Estimates, from a fitted model

For each compound: ML-estimated atomic volume [Å³]; ML-estimated enthalpy of formation from the elements [eV/atom]; ML-estimated linear coefficient of thermal expansion [10⁻⁶/K]
PrMn2Ge2, 18.5 -0.58 15.1
CaH6N3Na, 10.6 -0.49 20.5
FeSnBO4, 11.7 -2.01 9.5
Ho2O7V2, 11.4 -3.23 10.5
Sr2YAlNi2O7, 12.2 -2.78 12.0
K2Si2Pt, 27 -0.39 24.3
Co4N7SrY, 11.8 -0.44 9.8
Sn2B6H4S4Br5, 21 -0.44 20.7
AgGePdSe3 [#19], 23 -0.31 11.8
Cd5Cl11Rb, 26 -1.46 25.9
Pr2B5BrF24, 14.0 -3.16 19.4
Bi2Te1.89Se1.11, 32 -0.21 15.0
CaAu2F2.4P9.6 [#115], 18.7 -0.75 12.2
CaH7C2PO8, 9.5 -1.50 23.2
OSe2Y2, 21 -2.81 11.8
CoNb, 14.1 -0.18 9.2
Li3O30Sc3W8, 11.7 -2.58 9.6
Cl4H4K2NiO10, 14.2 -0.62 37.2
Co2In2Na3S7, 23 -0.90 14.9
SbScTe2, 30 -0.88 14.3
GdIr3Sn, 17.8 -0.58 8.0
Cd2SnSiN4, 13.3 -0.34 5.2
BaINOTe, 27 -1.31 21.2
HgKO9V3, 15.3 -2.11 11.5
S4SiSr2, 24 -1.84 15.4
Ni2Pt, 12.5 -0.09 12.0
KCu4V3O12, 12.4 -1.81 10.4
ErVH5CO7, 9.7 -1.85 14.0
CaNb2O9Sr3, 13.9 -3.25 10.2
CoH3NdO7P [#2], 10.2 -2.14 13.2
Cu3V2AsSe11, 23 -0.39 13.5
B5BrO9Sr2, 12.3 -2.87 15.8